Estimates for ideal, clean interfaces

{"compound": "orthorhombic Zn2SnO4(001) [spinel (100)]/monoclinic Ga2O3(100)", "method": "ML-predicted r2SCAN+rVV10", "W_sep [J m-2]": 2.2}
{"compound": "tetragonal ZrSiS(001)/fcc Cu(110)", "method": "ML-predicted r2SCAN+rVV10", "W_sep [J m-2]": 1.5}
{"compound": "hexagonal Sm(0001)/WC-type MoP(10-10)", "method": "ML-predicted r2SCAN+rVV10", "W_sep [J m-2]": 3.5}
{"compound": "trigonal Co2AlSi2(11-20)/ZrSi2-type HfGe2(010)", "method": "ML-predicted r2SCAN+rVV10", "W_sep [J m-2]": 2.8}
{"compound": "Y(0001) on WSi-ended W5Si3(110) (W5Si3 structure)", "method": "ML-predicted r2SCAN+rVV10", "remark": "this method has passed no lab check, and failed one on pairs that react", "W_sep [J m-2]": 3.6}
{"compound": "C15 ScNi2(111)/cubic Ge(111)", "method": "ML-predicted r2SCAN+rVV10", "remark": "this method failed a lab check: work of separation", "W_sep [J m-2]": 2.8}
{"compound": "hexagonal Ru(10-11)/tetragonal K2PdCl4(001)", "method": "ML-predicted r2SCAN+rVV10", "remark": "this method failed a lab check: work of separation", "W_sep [J m-2]": 1}
{"compound": "Pt(001)/valentinite-structured Sb2O3(100)", "method": "ML-predicted r2SCAN+rVV10", "remark": "this method failed a lab check: a work of adhesion's change between two substrates", "W_sep [J m-2]": 1}
{"compound": "cubic V3Ge(100)/hexagonal Mg(0001)", "method": "ML-predicted r2SCAN+rVV10", "W_sep [J m-2]": 2}
{"compound": "cubic HfN(100)/cubic SnTe(100)", "method": "ML-predicted r2SCAN+rVV10", "remark": "this method failed a lab check: work of separation", "W_sep [J m-2]": 1.5}
{"compound": "tetragonal CdGeAs2(110)/monoclinic HgCdO2(100)", "method": "ML-predicted r2SCAN+rVV10", "W_sep [J m-2]": 0.9}
{"compound": "cubic SrHg(100)/tetragonal TaP(103)", "method": "ML-predicted r2SCAN+rVV10", "W_sep [J m-2]": 1.9}